formula; method; remark; result
BaSe(100) (Fm3̄m)/NaYS₂(101̄4) (R3̄m), coincidence cell 2; ML-r2SCAN+rVV10 with HSE06 band edges; -; VBM of BaSe relative to NaYS₂ 0.50 eV
Fm-3m PbTe(110) on P63/mmc WSe2(0001); ML-r2SCAN+rVV10 with HSE06 band edges; -; VBM of PbTe relative to WSe₂ 0.29 eV
Ar(111) (Fm3̄m)/CdS(112̄0) (P6₃mc); ML-r2SCAN+rVV10 with HSE06 band edges; -; VBM of Ar relative to CdS -4.50 eV
CdS(110) (F4̄3m)/CaTiO₃(010) (Pnma); ML-r2SCAN+rVV10 with HSE06 band edges; -; VBM of CdS relative to CaTiO₃ 1.62 eV
V₂O₅(001) (P2₁/m)/SrSe(100) (Fm3̄m); ML-r2SCAN+rVV10 with HSE06 band edges; -; VBM of V₂O₅ relative to SrSe -2.25 eV
Li₂O(111) (Fm3̄m)/Cs₂ZrCl₆(111) (Fm3̄m); ML-r2SCAN+rVV10 with HSE06 band edges; -; VBM of Li₂O relative to Cs₂ZrCl₆ 2.79 eV
As₂S₃(010) (P2₁/c)/SrCN₂(011̄2) (R3̄m); ML-r2SCAN+rVV10 with HSE06 band edges; -; VBM of As₂S₃ relative to SrCN₂ -0.68 eV
Cu₂CdSiTe₄(001) (I4̄2m)/AgYTe₂(101) (P4̄2₁m); ML-r2SCAN+rVV10 with HSE06 band edges; -; VBM of Cu₂CdSiTe₄ relative to AgYTe₂ 0.57 eV
Sr₃V₂O₈(011̄2) (R3̄m)/Sb₂Se₃(100) (Pnma); ML-r2SCAN+rVV10 with HSE06 band edges; -; VBM of Sr₃V₂O₈ relative to Sb₂Se₃ -2.29 eV
P-4m2 AlInP2(100) [zincblende (110)] on Fm-3m LaN(100); ML-r2SCAN+rVV10 with HSE06 band edges; -; VBM of AlInP₂ relative to LaN 0.22 eV
BiInO₃(100) (Pna2₁)/SrTiO₃(110) (Pm3̄m); ML-r2SCAN+rVV10 with HSE06 band edges; -; VBM of BiInO₃ relative to SrTiO₃ 0.32 eV
BeSe(100) (F4̄3m)/Ba₂SnO₄(001) (I4/mmm), coincidence cell 2; ML-r2SCAN+rVV10 with HSE06 band edges; -; VBM of BeSe relative to Ba₂SnO₄ 2.17 eV
I4/mmm Li2CN2(101) on R-3 NaBiO3(0001); ML-r2SCAN+rVV10 with HSE06 band edges; -; VBM of Li₂CN₂ relative to NaBiO₃ 2.19 eV
ZrO₂(001) (P4₂/nmc)/SiGe(110) (F4̄3m); ML-r2SCAN+rVV10 with HSE06 band edges; -; VBM of ZrO₂ relative to SiGe -4.52 eV
K₂PtCl₄(001) (P4/mmm)/KZnF₃(100) (Pm3̄m); ML-r2SCAN+rVV10 with HSE06 band edges; -; VBM of K₂PtCl₄ relative to KZnF₃ 1.71 eV
La₂SiO₅(100) (P2₁/c)/FeGa₃(101) (P4₂/mnm); ML-r2SCAN+rVV10 with HSE06 band edges; -; VBM of La₂SiO₅ relative to FeGa₃ -3.34 eV
P42/mnm TiO2(100) on Pmc21 ScAlN2(110) [wurtzite (10-10)]; ML-r2SCAN+rVV10 with HSE06 band edges; -; VBM of TiO₂ relative to ScAlN₂ -1.22 eV
Fm-3m NaCl(100) on P63/mmc GaSe(0001); ML-r2SCAN+rVV10 with HSE06 band edges; -; VBM of NaCl relative to GaSe -2.15 eV
LiH(100) (Fm3̄m)/As(010) (Cmce); ML-r2SCAN+rVV10 with HSE06 band edges; -; VBM of LiH relative to As -0.77 eV
InVO₄(010) (Cmcm)/GaAs(111)A (F4̄3m), coincidence cell 2; ML-r2SCAN+rVV10 with HSE06 band edges; -; VBM of InVO₄ relative to GaAs -3.01 eV
ScAlN₂(100) (Pmc2₁) [wurtzite (11-20)]/SiO₂(101) (P4₁2₁2); ML-r2SCAN+rVV10 with HSE06 band edges; -; VBM of ScAlN₂ relative to SiO₂ 2.97 eV
F-43m InAs(100) on Pm-3m RbMnF3(100); ML-r2SCAN+rVV10 with HSE06 band edges; -; VBM of InAs relative to RbMnF₃ 1.93 eV
Ba₃As₂O₈(011̄2) (R3̄m)/NiF₂(100) (P4₂/mnm), coincidence cell 2; ML-r2SCAN+rVV10 with HSE06 band edges; -; VBM of Ba₃As₂O₈ relative to NiF₂ 0.70 eV
R-3c InF3(10-14) on Fd-3m C(100); ML-r2SCAN+rVV10 with HSE06 band edges; -; VBM of InF₃ relative to C -3.70 eV
Rb₂S(110) (Fm3̄m)/BaTiO₃(210) (P4mm), coincidence cell 3; ML-r2SCAN+rVV10 with HSE06 band edges; -; VBM of Rb₂S relative to BaTiO₃ 0.91 eV
R-3 MgPdF6(01-12) on P-3m1 Ge2Sb2Te5(0001); ML-r2SCAN+rVV10 with HSE06 band edges; -; VBM of MgPdF₆ relative to Ge₂Sb₂Te₅ -3.69 eV
GaSb(110) (F4̄3m)/Ca₅P₃O₁₂F(112̄0) (P6₃/m); ML-r2SCAN+rVV10 with HSE06 band edges; -; VBM of GaSb relative to Ca₅P₃O₁₂F 3.83 eV
BaO₂H₂(101̄) (P2₁/c)/CuGaO₂(011̄2) (R3̄m); ML-r2SCAN+rVV10 with HSE06 band edges; -; VBM of BaO₂H₂ relative to CuGaO₂ -2.19 eV
RuIn₃(101) (P4₂/mnm)/SrS(100) (Fm3̄m); ML-r2SCAN+rVV10 with HSE06 band edges; -; VBM of RuIn₃ relative to SrS 2.22 eV
Na₂S(110) (Fm3̄m)/Ca₂AsI(101̄4) (R3̄m); ML-r2SCAN+rVV10 with HSE06 band edges; -; VBM of Na₂S relative to Ca₂AsI -1.87 eV
GeF₂(011) (P2₁2₁2₁)/KErS₂(101̄4) (R3̄m); ML-r2SCAN+rVV10 with HSE06 band edges; 4f levels left out; VBM of GeF₂ relative to KErS₂ -1.27 eV
Rb₂P₃(001) (Fmmm)/YCuO₂(112̄0) (P6₃/mmc); ML-r2SCAN+rVV10 with HSE06 band edges; -; VBM of Rb₂P₃ relative to YCuO₂ 1.98 eV